Surrogate-model predictions

At the surrogate HSE06 level, a complex of Cd substituting for Cu and a single Ag atom replacing Cu at nearest-neighbour separation in Cu2O (Pn-3m) (remark: shallow levels aren't counted) shows a distance of the 0/-1 level below the conduction band of 0.03 eV.
According to ML-estimated HSE06, a Mo_Zr substitution paired with selenium on the oxygen site in monoclinic ZrO2 (P21/c) (remark: shallow levels aren't counted) has an energy of the +6/+4 transition below the conduction band bottom of 4.69 eV.
According to surrogate HSE06, the nearest-neighbour pair of one Ga atom in an interstitial position and the O_N substitutional defect in wurtzite GaN (remark: shallow levels aren't counted) has a +2/+1 thermodynamic level below the CBM of 0.7 eV.
According to ML-HSE06, the nearest-neighbour pair of Si at an interstitial site and Cu occupying one Si site in Si2N2O (Cmc21) (remark: shallow levels aren't counted) has a charge transition level (-1/-2) below the conduction band minimum of 2.51 eV.
At the ML-HSE06 level, substitutional Lu on the Hf site in the first coordination shell of Lu occupying one Hf site in polar orthorhombic HfO2 (Pca21) (remark: shallow levels aren't counted) shows a depth of the +1/0 level below the CBM of 5.61 eV.
At the ML-HSE06 level, an extra Co atom between lattice sites next to the Ni_i defect in hafnon, HfSiO4 (remark: shallow levels aren't counted) shows a E_C − ε(+1/0) of 1.74 eV.
According to ML-HSE06, a complex of Zn at a site normally held by Ti and one Mg atom in place of a host Ti atom at nearest-neighbour separation in anatase TiO2 (I41/amd) (remark: shallow levels aren't counted) has a +1/0 thermodynamic level below the CBM of 2.88 eV.
At the surrogate HSE06 level, C on P's site next to interstitial Be in zinc-blende GaP (remark: shallow levels aren't counted) shows a CBM-referenced depth of ε(+1/-1) of 0.52 eV.
At the surrogate HSE06 level, carbon on the sulfur site next to scandium in place of one zinc atom in zinc-blende ZnS (remark: shallow levels aren't counted) shows a distance of the +1/0 level below the conduction band of 2.86 eV.
According to estimated HSE06, the Li_Sn-O_Sn complex in litharge-type SnO (remark: shallow levels aren't counted) has a distance of the +1/0 level below the conduction band of 0.59 eV.
According to estimated HSE06, an interstitial Cl atom directly beside an extra Be atom between lattice sites in wurtzite AlN (P63mc) (remark: shallow levels aren't counted) has a +2/+1 thermodynamic level below the CBM of 3.72 eV.
According to surrogate HSE06, carbon on the silicon site paired with a Li_i interstitial in β-Si3N4 (remark: shallow levels aren't counted) has a CBM-referenced depth of ε(0/-1) of 2.61 eV.